At the ML-DFT (PBEsol) level, SiIrGe (P63/mmc) shows a room-temperature resistivity of 24.2 μΩ-cm.

At the ML-r²SCAN+rVV10 level, amorphous Si54Ta24Na22 oxide (remark: a learned potential made the glass) shows a formation energy of -2.88 eV/atom.

At the ML-HSE06+D3 level, CAsSe (Pnna) shows a predicted band gap Eg of 2.21 eV.

According to ML-DFT (r2SCAN), Ni25Ge3Sb5As2 (Pmn2_1) has a G-modulus of 59 GPa.